# Output of a DFT surrogate for possibly hypothetical materials

* CaO₁₁V₄ (space group C2/m, monoclinic), (2 0 -1)-oriented surface: ML-r²SCAN IP 8.9 eV
* cubic antiperovskite Ca₃NP, (3 1 0)-oriented surface: ML-r2SCAN+rVV10 IP 2.4 eV
* NaO₂Sm (space group R-3m, rhombohedral), (12-32)-oriented surface: ML-r²SCAN (remark: 4f levels left out) IP 4.4 eV
* Cu2TcCl6 (space group R-3), (0001) surface: ML-r²SCAN IP 6.2 eV
* HfNb₅O₁₁W (space group P1, triclinic), (-3 1 1)-oriented surface: ML-r²SCAN IP 4.1 eV
* Cl₂Mg (space group P2₁3, cubic), (1 1 0)-oriented surface: ML-r²SCAN IP 8.0 eV
* MoO₄Zr (space group C2/m, monoclinic), (2 0 -1)-oriented surface: ML-r²SCAN IP 5.3 eV
* O₈Si₁₅Sr₁₄ (space group Cmc2₁, orthorhombic), (1 1 0)-oriented surface: ML-r²SCAN IP 2.9 eV
* HfO₆ScTa (space group P321, trigonal), (10-10)-oriented surface: ML-r²SCAN IP 7.6 eV
* CoPaTe₂ (space group R3m, rhombohedral), (02-21)-oriented surface: ML-r2SCAN+rVV10 IP 4.4 eV
* Cs₆Ge₂STe₂ (space group P2₁/m, monoclinic), (0 0 1)-oriented surface: ML-r2SCAN+rVV10 IP 2.0 eV
* Mn₂O₅Sc (space group Pbam, orthorhombic), (1 0 0)-oriented surface: ML-r²SCAN IP 5.6 eV
* O₆PoSi₂ (space group C2/c, monoclinic), (1 1 0)-oriented surface: ML-r²SCAN IP 6.9 eV
* H₄N₂Sr (space group P2₁/c, monoclinic), (1 1 -1)-oriented surface: ML-r2SCAN+rVV10 IP 4.2 eV
* As₂K₂Li₄S₁₁Sb₂ (space group Pnma, orthorhombic), (0 0 1)-oriented surface: ML-r2SCAN+rVV10 IP 5.4 eV
* InNaSb₄ (space group F222, orthorhombic), (1 0 1)-oriented surface: ML-r2SCAN+rVV10 IP 4.5 eV
* GaNaSe₄Si (space group Pc, monoclinic), (0 1 0)-oriented surface: ML-r²SCAN IP 5.8 eV
* Zn3Be12GeSe16 (space group I-43m), (110) surface: ML-r²SCAN IP 5.4 eV
* As₂SrZn₂ (space group I4/mmm, tetragonal), (1 0 3)-oriented surface: ML-r2SCAN+rVV10 IP 3.8 eV
* CsF₆GaLiTl (space group P4₂/mmc, tetragonal), (2 1 1)-oriented surface: ML-r²SCAN IP 7.0 eV
* NaBa6O6F (space group R-3), (3-2-12) surface: ML-GGA-PBEsol IP 3.0 eV
* Be₂N₈Sn₅ (space group P2₁/m, monoclinic), (1 0 0)-oriented surface: ML-GGA-PBEsol IP 5.4 eV
* C₁₀H₈CdN₆S₂ (space group Cmce, orthorhombic), (1 1 2)-oriented surface: ML-r²SCAN IP 5.8 eV
* Cu₃O₄V (space group Pmn2₁, orthorhombic), (0 1 0)-oriented surface: ML-r²SCAN IP 4.9 eV